Estimates, from a fitted model

Columns: ML-estimated volume per atom V₀ [Å³ per atom]; ML-estimated highest phonon frequency [cm⁻¹]; ML-estimated total thermal conductivity [W/(m K)]; ML-estimated Debye temperature [kelvin]
Au-Ca-Pb compound AuCaPb: 25.1, 169, 18.3, 180
Sr₃Ge₂Cr₃Se₁₄: 25.7, 327, 0.87, 200
rubidium praseodymium chromium oxide (Rb₃PrCr₃O₁₂): 17.57, 959, 1.40, 260
CoH₉C₃Al₆: 10.68, 1906, 5.1, 600
hexagonal SiV₂O₇ (P6₃, hexagonal): 13.66, 1119, 4.14, 480
Si₅Bi₆: 28.6, 384, 5.1, 160
thulium gold arsenide (TmAuAs₂): 19.66, 205, 13.2, 210
Na₂AlSO₄F₃: 11.66, 1249, 2.08, 480
Ba13Fe4S4O12: 21.7, 544, 1.55, 250
K2Cu4S3: 19.33, 304, 0.92, 260
monoclinic manganese cobalt fluoride (MnCoF₅) (C2/c, monoclinic): 12.60, 642, 2.57, 370
K₂ReI₅.₇Cl₀.₃: 38.7, 230, 0.51, 110
SrNbI5O16: 15.68, 874, 1.02, 250
NaZnH4SeO6F: 10.55, 2571, 1.09, 360
AlAsTeCl₄: 29.9, 489, 0.78, 150
FeC₆.₄Si₁.₆: 10.56, 1383, 24.8, 740
Ag2AsBrO3: 16.76, 770, 0.72, 180
potassium nickel antimonide (KNiSb): 27.6, 256, 14.4, 200
AsH₄SnNC₅O₃: 12.53, 2890, 2.06, 240
rubidium magnesium antimonide (Rb₇Mg₁₂Sb₁₂): 32.5, 263, 2.42, 210
VIn₄BrO₈: 14.32, 855, 2.30, 340
magnesium titanium vanadium sulfide (Mg₃Ti₃V₂S₁₂): 18.48, 411, 1.30, 390
lanthanum molybdenum oxide (LaMo₂O₉): 15.70, 962, 1.76, 300
Zr-Al-Rh compound ZrAlRh: 17.02, 331, 11.2, 290
Ca-Ir compound Ca₆Ir₂₃: 17.11, 253, 14.6, 240
Li₂C₆O₁₅: 12.13, 1874, 2.68, 330
HoH₅CS₂NO₈: 10.49, 3155, 1.08, 340
In4AgAs3Se11: 25.8, 266, 0.63, 180
sodium cobalt potassium oxide (Na₅CoKO₄): 15.74, 583, 1.91, 360
Rb3InSe3: 36.3, 206, 0.71, 140
SbRu₂C₆Br₇O₆: 23.4, 1666, 1.70, 150
PdZn(CoO2)4: 9.88, 676, 7.1, 480